# Properties predicted by machine learning for known or invented materials

When monolayer WSSe (S side down) on IrO2(110) is calculated with ML-r2SCAN+rVV10, the unrelaxed work of separation is 0.5 J/m². We ran ML-r2SCAN+rVV10 on amorphous Si54Nb46 oxynitride with 12% N (remark: a learned potential made the glass) and found that its density is 3.4 g/cm³. When a neutral Sb vacancy defect in Hf₂Sb₃ (#43) (Sb-rich) is calculated with ML-r²SCAN, the defect formation energy is 1.8 eV. When a monoclinic TaSb₂(001) contact to monoclinic MgV₂O₆(101̄) is calculated with ML-r2SCAN+rVV10 with HSE06 band edges (remark: this method failed a lab check), the electron barrier is 0.5 eV. We ran ML-r2SCAN+rVV10 on Ag(001) in contact with GaPO₄(011̄2) (remark: this method failed a lab check) and found that its work of separation is 0.7 J/m². We ran ML-r2SCAN+rVV10 on Fm-3m HfO2(111) on R-3m Ba2NF(0001) (remark: this method failed a lab check) and found that its work of separation is 0.9 J/m². When Tb vacancy in TbVO4 (C2/c) (in the growth that favours it most) is calculated with ML-r2SCAN with HSE06 band edges (remark: further charges may be stable), the formation energy with Fermi level in mid gap is 4.0 eV. We ran ML-r2SCAN+rVV10 on a-GeAsSe (atomic ratio Ge:As:Se = 11:37:52) (remark: a learned potential made the glass) and found that its formation energy is -0.1 eV/atom.